Hf(0001) on WO₃(001) was studied in ML-r2SCAN+rVV10 (remark: this method failed a lab check), where its interface separation energy equals 3.58 J m-2.